Surrogate-model predictions

HfO₂ [Pca2₁], Pdᵢ diffusion, polar orthorhombic, q=+2 by ML-r²SCAN => migration barrier 2.15 eV
CaF₂ [Fm3̄m], V_F-mediated S_F diffusion, fluorite-type, q=0 by ML-estimated r²SCAN => migration barrier 1.52 eV
monoclinic Ga₂O₃, (Mg_Ga–Crᵢ) defect complex by estimated HSE06 (remark: shallow levels aren't counted) => E(+3/+2) - E_VBM 0.23 eV
4H-SiC, (O_C–Naᵢ) defect complex by ML-predicted HSE06 (remark: shallow levels aren't counted) => E(+2/+1) - E_VBM 1.36 eV
wurtzite ZnO [P6₃mc], (Ni_Zn–Y_Zn) defect complex by surrogate HSE06 => pair binding energy ((Ni_Zn-Y_Zn)[+1] from Ni_Zn[0] + Y_Zn[+1], positive = bound) 0.01 eV
wurtzite AlN [P6₃mc], (Si_Al–Sn_Al) defect complex by ML-HSE06 (remark: shallow levels aren't counted) => E(0/−2) - E_VBM 5.42 eV
α-Al₂O₃, (Fe_Al–Nb_Al) defect complex by ML-HSE06 => pair binding energy ((Fe_Al-Nb_Al)[−3] from Fe_Al[−2] + Nb_Al[−1], positive = bound) 0.41 eV
HfZrO₄ [Pc], (Cu_Hf–V_Zr) defect complex, alloy with ordered site occupancy by estimated HSE06 (remark: shallow levels aren't counted) => E(−3/−4) - E_VBM 2.22 eV
low quartz (SiO₂), (V_Si–Naᵢ) defect complex by estimated HSE06 (remark: shallow levels aren't counted) => E(−2/−3) - E_VBM 4.96 eV
rutile SnO₂, (Ca_Sn–Cd_Sn) defect complex by surrogate HSE06 (remark: shallow levels aren't counted) => E(−3/−4) - E_VBM 2.55 eV
ZrO₂ [P2₁/c], V_O-mediated Se_O diffusion, monoclinic, q=+2 by ML-r²SCAN => migration barrier 2.49 eV
diamond cubic Si [Fd3̄m], (Na_Si–Nᵢ) defect complex by ML-estimated HSE06 => pair binding energy ((Na_Si-Nᵢ)[0] from Na_Si[0] + Nᵢ[0], positive = bound) 1.86 eV